Estimated by a model fitted to DFT

Ag on C's site next to Be on C's site in diamond was studied in ML-estimated HSE06 (remark: shallow levels aren't counted), where its location of ε(+1/0) above the valence band edge equals 0.78 eV.